crystal & space group & method & remark & top zone-centre optical mode [cm-1] \\
\hline
inverse spinel zinc orthostannate & P4$_3$22, No. 95 & ML-r2SCANh & without LO-TO splitting & 673 \\